Estimates from a network trained on simulations

O2NiB3 (Pmmm, orthorhombic) by ML-r2SCAN meta-GGA -> formation energy per atom -1.05 eV atom⁻¹
Zr4FeCu3 (P4/mmm) by ML-r2SCAN meta-GGA -> predicted bandgap 0.00 eV
a-Ge0.62Ta0.38 by ML-r2SCAN+rVV10 (remark: a learned potential made the glass) -> modulus of elasticity in tension 110 GPa
CaY4Sb5 (Immm, orthorhombic) by ML-r2SCAN+rVV10 -> incompressibility 59 GPa
hafnium oxide with a CrIr overlayer, interfacial oxygen 7 nm⁻² by ML-r2SCAN meta-GGA (remark: a learned potential made the glass; this method failed a lab check) -> effective work function (EWF) 5.20 eV
alumina with a Bi3Cd overlayer by ML-r2SCAN meta-GGA (remark: a learned potential made the glass; this method failed a lab check) -> effective work function (EWF) 4.17 eV
4H-SiC–Pr0.7Zr0.3ON0.43 interface by ML-r2SCAN with hybrid band edges (remark: a learned potential made the glass; this method failed a lab check; 4f levels left out) -> conduction band offset (CBO, Pr0.7Zr0.3O1N0.43 relative to 4H-SiC) -0.19 eV
strontium oxide (110)–nickel (001) interface by ML-r2SCAN+rVV10 with HSE06 band edges -> Ec − EF at the interface 1.73 eV
cobalt disilicide (110)/ML WSi2N4 contact by ML-r2SCAN+rVV10 -> ideal work of separation (unrelaxed) 0.35 J/m²
Cs2HgNiCl6 (I4/mmm, tetragonal), carriers: electrons by ML-HSE06 with spin-orbit coupling where it matters, over all directions -> electron effective mass 0.65 m_0
a-Ge0.34Se0.27Sb0.17Si0.12Te0.1 by ML-r2SCAN+D3 (remark: a learned potential made the glass) -> formation energy per atom -0.03 eV atom⁻¹
FeSiP3O11 (R-3c, rhombohedral), at 300 K by ML-r2SCAN+U -> lattice thermal conductivity κ_pure of isotopically pure material 3.8 W m⁻¹ K⁻¹
aluminum nitride (0001) covered by trinickel aluminide by ML-r2SCAN with HSE06 band edges (remark: this method failed a lab check) -> Ec − EF at the interface 3.02 eV
Cmc2_1 disilicon dinitride oxide (110) with a Pnma palladium monogermanide (101) overlayer, fit 2 by ML-r2SCAN+rVV10 (remark: this method failed a lab check) -> W_sep 1.53 J/m²
Mg (Fm-3m), dilute P solute by ML-r2SCAN meta-GGA -> solution energy E_sol (elemental solute reference) -0.66 eV
CaSi2Pb2S8 (P1, triclinic) by ML-HSE06 hybrid DFT -> predicted bandgap 2.45 eV
K2Ba4USi4O16 (P-1) by ML-r2SCAN meta-GGA -> rigidity modulus 28.1 GPa
junction between In0.1875Al0.125Ga0.6875As and AlxGa1−xAs (x = 0.125) on a (001) GaAs substrate by ML-HSE06+SOC (remark: this method failed a lab check) -> conduction band offset (Al0.125Ga0.875As relative to In0.1875Al0.125Ga0.6875As) 0.14 eV
(111)-oriented Tl2CuVSe4 surface (Fddd, orthorhombic) by ML-r2SCAN+rVV10 -> γ_surf 0.26 J/m²
(011)-oriented Rh4GeSbGa2 surface (Pm, monoclinic) by ML-r2SCAN+rVV10 -> γ_surf 1.60 J/m²
monolayer WSi2N4 on VN(100) by ML-r2SCAN+rVV10 -> ideal work of separation (unrelaxed) 0.43 J/m²
Ge/InAs0.25P0.75 on Ge(110) by ML-HSE06+SOC (remark: this method failed a lab check) -> conduction band offset (InAs0.25P0.75 relative to Ge) -0.16 eV
P2_1/c barium orthotitanate (10-1) with a Cmc2_1 molybdenum diphosphide (111) overlayer by ML-r2SCAN+rVV10 with HSE06 band edges (remark: this method failed a lab check) -> Ec − EF at the interface 2.28 eV
P6_3mc aluminum nitride (10-10) grown on R-3m Bi2Te2Se (0001) by ML-r2SCAN+rVV10 with HSE06 band edges -> valence band offset (AlN relative to Bi2Te2Se) -1.14 eV
NiPt2Co (P4/mmm, tetragonal) by ML-r2SCAN meta-GGA -> plasma energy ħω_p 6.77 eV
Zn2GeO3 (Cc, monoclinic) by ML-r2SCAN meta-GGA -> hole effective mass mh* 1.64 m_0
(010)-oriented Sr2Y3Te6 surface (C2/m, monoclinic) by ML-r2SCAN+rVV10 -> electron work function 3.14 eV
HfO(CO3) (Pbca, orthorhombic) by ML-evGW0 -> predicted bandgap 7.56 eV
elpasolite Cs2LiCeCl6 by ML-r2SCAN and r2SCAN+rVV10 -> ion-clamped dielectric constant 2.86
AgLaGe2Se6 (C2/c, monoclinic) by ML-r2SCAN meta-GGA -> rigidity modulus 13.7 GPa
La8GaSb5 (I-4, tetragonal) by ML-r2SCAN+rVV10 -> plasma energy ħω_p 1.67 eV
Zr9AlZnAgPd3 (P-6) by ML-r2SCAN meta-GGA -> plasma energy ħω_p 2.44 eV